{"formula": "Ca2SmAsO6", "sg": "P21/c", "xc": "ML-HSE06", "high-frequency dielectric constant ε∞": 3.7}
{"formula": "AgCuVO4", "sg": "I-4", "xc": "ML-HSE06", "high-frequency dielectric constant ε∞": 4.6}
{"formula": "SrLaS2F", "sg": "Fmm2", "xc": "ML-HSE06", "high-frequency dielectric constant ε∞": 4.5}
{"formula": "BaMn2GaCl2F7", "sg": "P-1", "xc": "ML-r2SCAN", "high-frequency dielectric constant ε∞": 2.7}
{"formula": "Sr2PI", "sg": "R-3m", "xc": "ML-r²SCAN and r²SCAN+rVV10", "high-frequency dielectric constant ε∞": 5.1}
{"formula": "CH4InN3", "sg": "P2_1/c", "xc": "ML-r²SCAN and r²SCAN+rVV10", "high-frequency dielectric constant ε∞": 3.3}
{"formula": "GaV2O6", "sg": "Cm", "xc": "ML-HSE06", "high-frequency dielectric constant ε∞": 4.8}
{"formula": "BeSnAsP", "sg": "Cc", "xc": "ML-r2SCAN", "high-frequency dielectric constant ε∞": 11}
{"formula": "Mn2Tc4NiO17", "sg": "P-1", "xc": "ML-r2SCAN", "r2SCAN-calculated ε_inf": 4.2}
{"formula": "Hf2WO6", "sg": "P-1", "xc": "ML-HSE06", "high-frequency dielectric constant ε∞": 5.4}
{"formula": "K2HfPtI8", "sg": "Fdd2", "xc": "ML-r²SCAN and r²SCAN+rVV10", "high-frequency dielectric constant ε∞": 4.2}
{"formula": "chalcopyrite CaGeN2", "xc": "ML-r2SCAN", "high-frequency dielectric constant ε∞": 5.2}
{"formula": "C12H11ClN4O2", "sg": "P-1", "xc": "ML-r2SCAN", "high-frequency dielectric constant ε∞": 3.1}
{"formula": "Ta2Pt2AlSb", "sg": "I-42d", "xc": "ML-r2SCAN", "high-frequency dielectric constant ε∞": 18}
{"formula": "C14H15NO5", "sg": "P1", "xc": "ML-r²SCANh", "high-frequency dielectric constant ε∞": 2.7}
{"formula": "AgNb(PO4)2", "sg": "C2/m", "xc": "ML-r2SCAN", "high-frequency dielectric constant ε∞": 3.4}
{"formula": "Sc14VIn7O34", "sg": "P-1", "xc": "ML-r2SCAN", "r2SCAN-calculated ε_inf": 4.7}
{"formula": "BaTi2As2P2O15", "sg": "P2_1/c", "xc": "ML-r2SCAN", "high-frequency dielectric constant ε∞": 3.4}
{"formula": "MgZn2Cd3Te2Se4", "sg": "R3m", "xc": "ML-r²SCAN and r²SCAN+rVV10", "high-frequency dielectric constant ε∞": 6.5}
{"formula": "IrTiO4", "sg": "P21212", "xc": "ML-r²SCANh", "high-frequency dielectric constant ε∞": 11}
{"formula": "Cd(H2PSe3)2·H2Se", "sg": "P-1", "xc": "ML-r²SCAN and r²SCAN+rVV10", "high-frequency dielectric constant ε∞": 4.9}
{"formula": "Hf2N2Se", "sg": "P-3m1", "xc": "ML-r2SCAN", "high-frequency dielectric constant ε∞": 9}
{"formula": "CdZnO2", "sg": "Pna21", "xc": "ML-HSE06", "high-frequency dielectric constant ε∞": 4.4}
{"formula": "Pa4O6S4", "sg": "I-4c2", "xc": "ML-r2SCAN", "r2SCAN-calculated ε_inf": 9}